Rough figures, taken from calculations and perturbed at random

4H-SiC in P63mc, one Si atom in place of a host C atom in the first coordination shell of the F_i defect by approximate HSE06 → binding energy of the neutral pair 1.68 eV
HfO2 in Pca21, Sc at a site normally held by Hf and substitutional Mg on the Hf site on neighbouring sites by approximate HSE06 (remark: the host may rearrange around Mg_Hf(0)) → pair binding energy at total charge -1 1.11 eV
α-Al2O3 in R-3c, C_Al-Si_Al pair by approximate HSE06 → neutral complex dissociation energy 3.84 eV